Surrogate-model predictions

crystal	space group	system	functional	remark	result
wurtzite AlN	-	In on Al's site next to Li on Al's site	estimated HSE06	shallow levels aren't counted	location of ε(0/-1) above the valence band edge 1.13 eV
alpha-quartz SiO2	P3221	fluorine on the oxygen site next to interstitial potassium	estimated HSE06	shallow levels aren't counted	+2/0 level relative to the VBM 3.86 eV